Surrogate-model predictions for possibly hypothetical materials.

ML-r²SCAN+rVV10 gives amorphous Ni85Ta15 oxide (remark: a learned potential made the glass) a mass density ρ_m of 6.6 g/cm³.
ML-r²SCAN+rVV10 predicts that Ba3LaBiS6 [R-3c] (at T = 300 K) has a lattice thermal conductivity κ_pure of isotopically pure material of 1.4 W/mK.